* CaSc₃Te₄ (P6₃/mmc): ML-r²SCAN estimated band gap 0.00 eV
* CaCo₂(PO₄)₂ (P1̄): ML-r²SCAN+U estimated band gap 3.61 eV